At the ML-r2SCAN+rVV10 on a learned potential's paths level, Ba diffusion via vacancies in trigonal Ag2BaSe2 (P-3m1) (ion charge: 2, path: the easiest) shows a migration energy barrier of 1.38 eV.
At the ML-r2SCAN+U level, monoclinic V2MgCa2SO11 (P2_1/c) shows an electron band mass of 13.9 mₑ.
At the ML-r2SCAN level, BiRu on amorphous Al2O3 (remark: a learned potential made the glass) shows an unrelaxed Wad of 0.12 J m-2.
At the ML-r2SCAN+rVV10 level, Te–Ta–Zr–Zn–O glass (22.7 at.% Te, 4 at.% Ta, 4.3 at.% Zr, 2.3 at.% Zn and 66.6 at.% O) (remark: a learned potential made the glass) shows a Young's modulus of 56 GPa.
According to ML-r2SCAN+rVV10, the hexagonal AlBa3N3(0001) surface (P6_3/m) has a VBM depth below vacuum of 2.67 eV.
According to ML-r2SCAN, rhombohedral Co6Mn6LaB6 (R-3m) has a bulk resistivity at room temperature of 79 uOhm cm.
According to ML-r2SCAN, Y2MgScAl2Sn2 (Pmmm) has an estimated energy gap of 0.00 eV.
According to ML-r2SCAN+rVV10, NbAs2(20-1) [C2/m] grown on Ru(10-10) [P6_3/mmc], fit 3 (remark: this method failed a lab check) has a work of separation (WoS) of 3.67 J m-2.
According to ML-r2SCAN and r2SCAN+rVV10, tetragonal ordered CdTe0.5Se0.5 (P-4m2) has a high-frequency dielectric constant of 7.12.
At the ML-r2SCAN+U+rVV10 level, monoclinic CrHgO4 (C2/c) shows an electron band mass of 2.04 mₑ.
At the ML-r2SCAN+U level, Ba3La9Fe2Ni4O24 (C2/m) shows a G of 67 GPa.
At the ML-HSE06 with spin–orbit coupling level, the interface of AlP1−xSbx (x = 0.5625) with Al0.6875Ga0.3125As0.125Sb0.875 grown on AlAs0.625Sb0.375(110) (remark: this method failed a lab check) shows a VBM of AlP0.4375Sb0.5625 relative to Al0.6875Ga0.3125As0.125Sb0.875 of -0.64 eV.
According to ML-r2SCAN+rVV10, Si–Ca–O glass (24.2 at.% Si, 13.6 at.% Ca and 62.1 at.% O) (remark: a learned potential made the glass) has a ρ of 2.65 g/cc.
At the ML-HSE06 on a learned potential's paths level, interstitial H diffusion in triclinic C10H17ON (P1) (ion charge: 2, path: the easiest) shows a migration energy barrier of 0.42 eV.
At the ML-r2SCAN level, a largely disordered ReTl gate on amorphous HfO2, with 4.5 O/nm² at the interface (remark: a learned potential made the glass) shows an unrelaxed Wad of 1.73 J m-2.
At the ML-HSE06 level, Rb2ThCl6 (P21/c) shows an estimated energy gap of 6.42 eV.